Compound; Method; Remark; Contact angle [degrees]
Cu3Au(111)/VN(110); ML-r²SCAN+rVV10; this method failed a lab check; 52
Pt(111)/TaB(101); ML-r²SCAN+rVV10; this method failed a lab check; 0
Re(0001)/LaAlO3(10−14); ML-r²SCAN+rVV10; this method failed a lab check; 123
Y(0001)/B-ended AlB2(10−14); ML-r²SCAN+rVV10; this method failed a lab check; 0
NiAl(110)/Mo2N(001); ML-r²SCAN+rVV10; this method failed a lab check; 57
Rh(111)/W5Si3(101); ML-r²SCAN+rVV10; this method failed a lab check; 32
AgMg(110) on YB2(10−11) (aluminium diboride structure); ML-r²SCAN+rVV10; this method failed a lab check; 38
AgMg(110)/LiYF4(101); ML-r²SCAN+rVV10; this method failed a lab check; 119